Values estimated by a neural network for known or invented materials (not first-principles results):

We ran ML-r²SCAN with HSE06 band edges on Mg at the Al position in AgAlGe$_{2}$O$_{6}$ (space group C2/c) (remark: further charges may be stable) and found that its transition level above valence band (0/-1) is 1.51 eV.
When Ga$_{2}$SeS$_{2}$ (610) (space group Pmma) is calculated with ML-r2SCAN, the ionization potential is 6.22 eV.
We ran ML-r²SCAN with HSE06 band edges on Mg at the Ga position in GaAs (space group F-43m) (in the growth that favours it most) (remark: further charges may be stable) and found that its formation energy with Fermi level in mid gap is 0.33 eV.
When K$_{2}$HgI$_{4}$ (10-1) (space group P2$_{1}$/m) (from the bulk band edges) is calculated with ML-r²SCAN+rVV10, the ionization potential is 5.60 eV.
When ordered Ba$_{0.2}$Sr$_{0.8}$ (space group R-3m) is calculated with ML-r2SCAN, the bulk modulus is 10.6 GPa.
We ran ML-HSE06 on Sr$_{3}$P$_{2}$ (space group Pnnm) and found that its electronic permittivity is 6.59.
When In0.3125Ga0.6875Sb/AlAs0.25Sb0.75 on GaAs(001) is calculated with ML-HSE06 + spin-orbit coupling (remark: this method failed a lab check), the electron barrier from the first layer into the second is 0.00 eV.
We ran ML-r²SCAN+rVV10 with HSE06 band edges on a cubic PtIn$_{2}$(111)/cubic BaSnO$_{3}$(100) Schottky contact (remark: this method failed a lab check) and found that its electron barrier is -0.26 eV.